Output of a DFT surrogate for real and hypothetical materials (not calculations):

Crystal, Functional, Remark, Electron Schottky barrier [eV]
monolayer PbI2 on Os(10-10), ML-r2SCAN+rVV10 with HSE06 band edges, this method failed a lab check, 0.22
monolayer Bi2Te3 on IrO2(110), ML-r2SCAN+rVV10 with HSE06 band edges, this method failed a lab check, -0.32
monolayer BiOI on NbN(100), ML-r2SCAN+rVV10 with HSE06 band edges, this method failed a lab check, -0.77
MoS2 monolayer/Co(10-10) interface, ML-r2SCAN+rVV10 with HSE06 band edges, this method failed a lab check, 0.68